According to ML-HSE06, CaCdTeO5 (space group No. 4) has an estimated energy band gap of 3.32 eV.

At the ML-HSE06 level, Zn2MnY3O8 (space group No. 12) shows an ε_∞ of 3.98.